# Properties predicted by machine learning for known or invented materials (not first-principles results)

compound	space group	system	method	remark	result
ZrTe<sub>3</sub>/InGaP<sub>2</sub> (001) interface	-	-	ML-r2SCAN with HSE06 band edges	this method failed a lab check	electron barrier height 0.9 eV
amorphous P9Ba91	-	-	ML-r2SCAN+rVV10	a learned potential made the glass	gravimetric density 4.4 g cm⁻³
largely disordered Au3Lu on amorphous ZrO2	-	-	ML-r2SCAN meta-GGA	a learned potential made the glass; this method failed a lab check	effective metal work function 3.9 eV
orthorhombic potassium pentachloronitrosylruthenate(II)	Pnma	neutral Ru vacancy, in the ruthenium-rich limit	ML-r2SCAN meta-GGA	-	defect formation energy 3.9 eV
hexagonal Y<sub>3</sub>CuRh<sub>2</sub>Al<sub>3</sub>	P-62m	-	ML-r2SCAN meta-GGA	-	G 38 GPa
BaTa2Al2CuO10	I4mm	-	ML-r2SCAN meta-GGA	without LO-TO splitting	highest optical phonon frequency at Γ 901 cm-1
Cmcm HfGe2(010) on I-43m Li3NbO4(100)	-	-	ML-r2SCAN+rVV10 with HSE06 band edges	this method failed a lab check	electron barrier height 0.8 eV
Sn4YCsS10	Cm, #8	neutral S vacancy, S-rich growth conditions	ML-r2SCAN+rVV10	-	defect formation energy 1.5 eV